| Formula | Symmetry | Method | VB1–VB2 splitting in the spin channel of the VBM [eV] |
|---|---|---|---|
| ZnMoF6 | Pm | ML-r2SCAN+U | 0.010 |
| Mn12H19CuN5O2S | P-1 | ML-r2SCAN+rVV10 | 0.085 |
| SnV2I6 | P-31m | ML-r2SCAN+rVV10 | 0.050 |
| Na3CeAt6 | C2 | ML-r2SCAN+U | 0.500 |
| CdGaCrO4 | Imma | ML-r2SCAN+U | 0.013 |
| Mn8Fe7CoF48 | P2_1 | ML-r2SCAN+U | 0.090 |
| ScV7O12 | R-3 | ML-r2SCAN+U | 0.005 |
| Li4IrO5 | P-1 | ML-DFT-r2SCAN | 0.022 |
| Li3Mg2NpS6 | C2/m | ML-DFT-r2SCAN | 0.166 |
| BaSrFeWO6 | R3m | ML-r2SCAN+U | 0.390 |
| BaRuF6 | P-1 | ML-DFT-r2SCAN | 0.798 |
| K4CuAs2S8 | P-1 | ML-r2SCAN+rVV10 | 0.113 |